ML-DFT (r2SCAN) predicts that Pd6GaGe (I-42m) has an interband imaginary permittivity ε″ at 0.5 eV of 46.

ML-DFT (r2SCAN) gives Sn3Ca6SrO2 (#65) an interband imaginary permittivity ε″ at 0.5 eV of 9.

ML-DFT (r2SCAN) predicts that Al2Ga2Y (#129) has an interband imaginary permittivity ε″ at 0.5 eV of 64.

ML-DFT (r2SCAN) gives PbGaLa (#186) an interband imaginary permittivity ε″ at 0.5 eV of 22.

ML-DFT (r2SCAN) gives Ac2ScAlO (P4/mmm) an interband imaginary permittivity ε″ at 0.5 eV of 29.

ML-DFT (r2SCAN) gives Bi3Ni4Ca2Sb2 (#43) an interband imaginary permittivity ε″ at 0.5 eV of 66.

ML-DFT (r2SCAN) predicts that NiFeY2La2Ge5 (#10) has an interband imaginary permittivity ε″ at 0.5 eV of 49.

ML-DFT (r2SCAN) predicts that Hf3CuAu2Zn3 (P-62m) has an interband imaginary permittivity ε″ at 0.5 eV of 29.

ML-DFT (r2SCAN) predicts that BiSc4PSe2 (#10) has an interband imaginary permittivity ε″ at 0.5 eV of 17.

ML-DFT (r2SCAN) gives Zr2Pt2Zn3 (C2/m) an interband imaginary permittivity ε″ at 0.5 eV of 60.

ML-DFT (r2SCAN) predicts that Ga4PdNiSc2 (#38) has an interband imaginary permittivity ε″ at 0.5 eV of 39.

ML-DFT (r2SCAN) gives C2AgCu (#44) an interband imaginary permittivity ε″ at 0.5 eV of 8.

ML-DFT (r2SCAN) gives Au3Sn4CoTa2Mg8 (#4) an interband imaginary permittivity ε″ at 0.5 eV of 46.

ML-DFT (r2SCAN) gives ScCoGa3 (Pm-3m) an interband imaginary permittivity ε″ at 0.5 eV of 53.

ML-DFT (r2SCAN) gives MgZr2ZnIr3 (Cc) an interband imaginary permittivity ε″ at 0.5 eV of 51.

ML-DFT (r2SCAN) predicts that Ti4GaCu (P4/mmm) has an interband imaginary permittivity ε″ at 0.5 eV of 47.